All values below are estimates from a machine-learned model of what the named method would give, not calculations or measurements. Some random noise has been added.

For a film of Ag(001) on TaSi2(0001) (C40 structure) with 9.1 atoms/nm² of Ti at the interface (remark: not checked against measurements), the relaxed separation work (lower of the values for leaving the impurity on the film or on the substrate) expected from ML-r2SCAN is about 2.6 J/m².
With the ML-r2SCAN functional, the best-site segregation energy (interface minus semiconductor interior) for an interface between ZrIr2 (relaxed from COD 1522490) and SiGe(001) containing a single W interstitial (remark: an idealized interface) works out to -1.8 eV.
With ML-HSE06, the binding energy (drop in energy from two distant neutral defects to one neutral pair) for the V_O defect with a single Se atom replacing O as its nearest neighbour in Al2O3 (R-3c) is 0.4 eV.
Turning to one Fe atom in an interstitial position held at a dopant-vacancy complex of composition In4V in germanium, the ML-HSE06 incremental binding energy (separate cluster and interstitial minus the combined complex, all neutral) amounts to 1.8 eV.
For interstitial Co taken up by a vacancy on the N sublattice in Si2N2O, we find the ML-HSE06 defect-pair binding energy (all species neutral, positive for attraction) to be about 5.4 eV.
For the 1NN complex of Ni on the Mg sublattice with the O monovacancy in MgO (Fm-3m) (remark: all defects neutral), ML-HSE06 gives the pairwise binding energy as 1.79 eV.
This section concerns substitutional C on the Si site at the Si(001) face beneath a layer of Ti3Cu4 (remark: an idealized interface), whose interfacial segregation energy (energy at the preferred interface site, taking the semiconductor interior as zero) in ML-r2SCAN is -1.2 eV.
In the ML-r2SCAN description of interstitial Ru in the interfacial region of Ru (hcp)/Si(111) (remark: an idealized interface), the dopant segregation energy is -1.9 eV.
For a defect pair in SiGe (F-43m) with F on the Ge sublattice next to N on the Si sublattice, the neutral-state binding energy expected from ML-HSE06 is about 1.8 eV.
System: an overlayer of Sb(0001) on Mo-ended SrMoO3(001) (cubic perovskite structure) with 1.1e15 Cl atoms per square centimetre at the buried interface (remark: not checked against measurements); functional: ML-r2SCAN; relaxed work of separation (cost per unit area of detaching the film, with the impurity on the more favourable face): 0.8 J/m2.
In the ML-HSE06 description of the nearest-neighbour pair of B on the Si sublattice and Ta on the Si sublattice in 3C-SiC, the complex binding energy (sum of the two neutral formation energies minus that of the neutral pair) is 2.2 eV.
Our ML-r2SCAN+rVV10 estimate of the relaxed adhesion energy (work per area to split the interface, minimized over which surface keeps the impurity) for a layer of Ni(111) on a substrate of ZnAl2O4(001) (spinel structure) with an amount of O equivalent to 0.93 ML sandwiched between them (remark: this method failed a lab check: a work of adhesion's change between two substrates) is about 1.3 J/m2.
The entry for Be(0001) deposited over 1.0e15 atoms/cm² of B on B-ended aluminium diboride-type NbB2(0001) (remark: this method has passed no lab check, and failed one on pairs that react) records the ML-r2SCAN+rVV10 relaxed work of separation as about 2.7 J/m².
